{"compound": "Zn0.31In0.29Mg0.24Sn0.16O1.305 glass", "method": "ML-r2SCAN", "remark": "a learned potential made the glass", "static dielectric constant": 13.9}
{"compound": "amorphous Fe56Nb29La15 oxide", "method": "ML-r2SCAN", "remark": "a learned potential made the glass", "static dielectric constant": 20.3}
{"compound": "In0.55Zn0.28Si0.1Ti0.07O1.445 glass", "method": "ML-r2SCAN", "remark": "a learned potential made the glass", "static dielectric constant": 14.9}
{"compound": "amorphous Mg71Ti29 oxide", "method": "ML-r2SCAN", "remark": "a learned potential made the glass", "static dielectric constant": 14.9}